# A fitted model's guesses for possibly hypothetical materials (not calculations)

Q: What does ML-r2SCAN meta-GGA give for K4MgSe2SN4O14 (space group Pnma)?
A: The effective mass of a hole (m*h) is 12 mₑ.

Task: estimate the ML-r2SCAN meta-GGA result for LiAg3ZrS4 (space group P-43m).
Answer: effective mass of a hole (m*h) 1.0 mₑ

Task: estimate the ML-r²SCAN+U result for Na3UCl6 (space group P2_1/c).
Answer: effective mass of a hole (m*h) 30 mₑ

Q: What does ML-r2SCAN meta-GGA give for Na3Dy3PaAg3S10 (space group P2_1/c)?
A: The effective mass of a hole (m*h) is 1.1 mₑ.

Q: What does ML-r2SCAN meta-GGA give for MgGaHf2O8 (space group C2/c)?
A: The effective mass of a hole (m*h) is 4 mₑ.

Q: What does ML-r²SCAN+rVV10 give for BaSr2Ca2HgF18 (space group I222)?
A: The effective mass of a hole (m*h) is 10 mₑ.

Q: What does ML-r²SCAN+rVV10 give for K5RbBa2I6Br4 (space group P-1)?
A: The effective mass of a hole (m*h) is 4 mₑ.

Task: estimate the ML-r2SCAN meta-GGA result for Na4Mn3CuSb4 (space group P-1).
Answer: effective mass of a hole (m*h) 0.7 mₑ